compound  space group  functional  remark  result
amorphous SiO2/HfO2 stack with an oxide layer whose cations are 75% zirconium and 25% germanium  -  ML-r2SCAN meta-GGA  a learned potential made the glass; this method failed a lab check; the HfO2 is largely crystalline  Vth change -0.09 V
orthorhombic LaScO3 (100)/hexagonal MoSe2 (0001) junction  -  ML-r2SCAN+rVV10 with HSE06 band edges  -  valence band offset of LaScO3 with respect to MoSe2 -1.6 eV
Fm-3m CaO(100) on Fm-3m Cs2ZrCl6(100), fit 2  -  ML-r2SCAN+rVV10 with HSE06 band edges  -  valence band offset of CaO with respect to Cs2ZrCl6 2.0 eV
KGdSe2 (10-14) surface  R-3m  ML-r2SCAN+rVV10  -  surface energy per unit area 0.5 J/m2
Si (001)–CoIn2 interface, with segregated Pt  -  ML-r2SCAN with HSE06 band edges  this method failed a lab check  n-type SBH 0.6 eV
Y6Sc6NiPdAu2  Pmmm  ML-r2SCAN meta-GGA  -  enthalpy of formation -0.4 eV/atom
Ba4Bi2O  P2_1/m  ML-HSE06 hybrid DFT  -  estimated E_gap 0.8 eV
LiRuO2  Pnnm  ML-HSE06 hybrid DFT  -  estimated E_gap 0.1 eV